At the ML-HSE06 + SOC level, the InxGa1−xAs (x = 0.125)/ZnxCd1−xS (x = 0.6875) interface grown on GaAs(001) (remark: this method failed a lab check) shows a CBM of the second layer relative to the first layer of 0.09 eV.
At the ML-r2SCAN level, the (11-20) surface of CsRb14Tl27 (P-62m) shows a workfunction of 2.36 eV.
At the ML-r2SCAN level, an AuSn(102) slab (P21/m, monoclinic) shows a surface formation energy of 0.55 J m-2.
According to ML-r2SCAN, BeTe(110) contacted by LaSi2 has an interface energy of -0.42 J m-2.
According to an ML model of the study of a defect (r2SCAN+rVV10, against HSE06's band edges), Ca on Sb's site in Sb8Se9S3 (P-1) (remark: further charges may be stable) has a defect formation energy at mid-gap under the most favorable growth conditions of 0.40 eV.
At the ML-r2SCAN level, glassy Nb0.85Hf0.15OxNy (N/(N+O) = 0.08) (remark: a learned potential made the glass) shows a static dielectric constant of 24.3.
At the ML-r2SCAN+rVV10 with HSE06 band edges level, P-3m1 ZrSe2(0001) covered by Fm-3m ScSe(100) (remark: this method failed a lab check) shows a Schottky barrier height for electrons of 0.15 eV.
At the ML model of a learned potential level, amorphous Sb14Te86 shows a specific mass of 6.05 g/cc.